Estimates, from a fitted model

For each compound: ML-estimated band gap [electron volts]; ML-estimated Debye θ [K]
Ag3SBr0.85I0.15: 1.1 140
Mg2SiS4: 4.3 420
Bi3O4: 2.6 224
SrY2S4: 3.0 316
KBaF3: 10.0 281
TlTe2: 0.55 128
Gd1.6Tb0.4Te3: 0.57 193
Ag0.02C0.98CdFO3Rb: 4.9 302
La0.5Pr0.5N: 1.3 353
Ba0.3Sr0.7TiO3: 3.3 482
Li2MnTeSe6: 1.2 202
EuCd1.9Mg0.1P2: 1.2 261
V0.1NiAs1.9O6 (P-31m): 3.1 578
Bi2H6Te3Sb2O15: 3.3 264
Zn2.55Cd0.45P2S8: 3.0 287
NaSb(AsS3)2: 2.0 203
NaErZnTe3: 1.6 169
AlZn2PN4: 4.2 688
Cu1.8Se0.1S0.9: 2.0 256
Bi2In3S7: 1.4 212
K2FeZr1.8Ge1.2Se8 (P2_1): 1.3 192
Mn0.04Ti0.96O2: 3.1 731
Cd0.3Ga0.8Sb0.7Te0.2: 0.72 227
TlMn2NaO6: 1.5 434
Ga1.57Fe0.43O3: 2.8 569
Ge0.95Si0.05O2: 5.0 424
Hg0.3Cd0.7SeO4 (Pmn21): 3.5 268
K0.5Na0.5AsSe2: 1.9 171
Rb3Sb0.25As0.75: 0.74 134
Sr3Se3Cl0.92S0.08O8: 4.4 292
Rb3SrIn2I2Br9: 3.0 119
Bi8.85Al0.15S6O7.5: 1.4 207